Estimates, from a fitted model

# ML-estimated static dielectric constant; ML-estimated melting point T_m [kelvins]; ML-estimated bulk modulus B [GPa]; ML-estimated thermal conductivity k [W/(m K)]; ML-estimated enthalpy of formation [eV/atom]
TaAs3Se4Br6 = 12.8, 570, 14.7, 0.68, -0.51
Al0.8Ga0.2N (P63mc) = 9.2, 2500, 204, 30, -1.5
Pd4Cs5Cl13 = 5.3, 700, 12.0, 0.79, -1.5
Hf3Gd4O12 = 21.6, 2700, 162, 2.3, -3.9
YMnH12C9O12 = 4.63, 610, 22.8, 2.4, -1.0
Rb2Ca2(SeO4)3 = 7.1, 1100, 32.9, 1.4, -1.8
NdSmO3 = 23.9, 2500, 143, 2.1, -3.8
Ca2SbNO3 = 11.2, 1400, 69, 2.5, -2.1
CaGeAs2O8 = 9.4, 1300, 81, 4.2, -2.0
Ga4NiEr2O10 = 13.6, 1900, 182, 3.3, -2.7
CaAs4O6Cl2 = 9.3, 740, 22.0, 1.5, -1.7